Predictions of a model fitted to DFT for possibly hypothetical materials (not simulated directly):

Calculations on GdNbO3 (gadolinium niobium oxide) (space group P21) (for T = 300 K) with ML-r2SCAN+rVV10 yield an isotopically pure lattice thermal conductivity of 10.6 W m⁻¹ K⁻¹.

With an ML model of the study of adsorption in HSE06 (starting from r2SCAN's structures), we obtain for the (111) Al2GeO4 surface (space group Fd-3m) a ΔE_O* (HSE06) of 1.00 eV.

Calculations on a-Si36Sb42Se22 with ML-r2SCAN+rVV10 (remark: a learned potential made the glass) yield a formation energy per atom (E_form) of 0.03 eV per atom.

With ML-r²SCAN, we obtain for the (110) intermetallic Hf7Mo surface (space group P4/mmm) a work function φ of 4.06 eV.

With ML-r2SCAN+rVV10, we obtain for Nb9Al3V6C2N6 (space group P-3m1) a formation enthalpy of -0.98 eV per atom.

Calculations on the dicopper tin trisulfide (010)/K3OI(100) interface with ML-r2SCAN+rVV10 with HSE06 band edges yield a valence-band edge of Cu2SnS3 above that of K3OI of 0.45 eV.

Calculations on Pa2Se5 (protactinium selenide) (space group P213) with ML-r²SCAN yield a m_h* of 1.07 m_e.

Calculations on amorphous Sb96Y4 oxynitride with 15% N with ML-r²SCAN (remark: a learned potential made the glass) yield a predicted E_g including tail states of 2.23 eV.

Calculations on SPtSi2 (space group P21/m) with ML-r²SCAN yield a shear modulus G of 58 GPa.

Calculations on Ba2MgAs2 (barium magnesium arsenide) (space group P21/c) with ML-r2SCAN+rVV10 (remark: without LO-TO splitting) yield a maximum zone-center phonon frequency (no LO-TO splitting) of 279 cm⁻¹.

With ML-r2SCAN+rVV10, we obtain for C6H4N2S3 (space group P321) a predicted E_gap of 2.23 eV.

With ML-r2SCAN+rVV10, we obtain for C11H14Ir2I3NS2 (space group P-1) an incompressibility of 13.3 GPa.